Output of a DFT surrogate for real and hypothetical materials:

When K5AuP2 in P63/mmc is calculated with ML-r²SCAN+rVV10, the ab-plane hole mass is 3.7 m0.
We ran ML-DFT-r2SCAN on tetragonal In3Sb2P in I-42d and found that its maximum thickness-shear electromechanical coupling coefficient k² is 0.1 %.
When cubic SnCu6O8 in Fm-3m is calculated with ML-r²SCAN + spin-orbit coupling, the spin-splitting strength α in the conduction band is 0.0000 eV Å.
We ran ML-DFT-r2SCAN on hexagonal HgCuEr in P6_3mc and found that its absorptive part of the interband relative permittivity at 0.5 eV is 32.1.